Predictions of a model fitted to DFT for known or invented materials (not calculations)

Q: What does ML-r²SCAN + SOC give for Ca3MnPH6S7 [P21/c, No. 14]?
A: The r2SCAN gap with the coupling is 1.26 eV.

Q: What does ML-DFT (r2SCAN) give for Li5ZnTl [R3m, No. 160]?
A: The resistivity times mean free path along worst axis is 14.7 ×10⁻¹⁶ Ω m².

Task: estimate the ML-r²SCAN+rVV10 result for a monoclinic Ba2ZnO3(001)/half-Heusler ZrCoBi(100) stack.
Answer: shortest distance across 1.90 Å

Q: What does ML-r²SCAN+rVV10 give for a neutral nitrogen vacancy defect (Vac_N) in InAlN2 [I-42d, No. 122] (N-rich)?
A: The unrelaxed formation energy is 3.32 eV.

Q: What does ML-DFT (r2SCAN) give for YRh4Zn8 [I4/mmm]?
A: The lowest plasma frequency is 3.86 eV.

Task: estimate the ML-r²SCAN shifted to the HSE06 gap result for Sc2Pt2O7 [Fd-3m, No. 227].
Answer: Abbe number 20.3

Task: estimate the ML-r²SCAN+rVV10 result for Ba4RhLa [P2/m].
Answer: permittivity at 633 nm (ε2) 10.5

Q: What does ML-DFT (r2SCAN) give for YSi2Ga [Pmmm, No. 47]?
A: The reflectance (550 nm) is 60.5 %.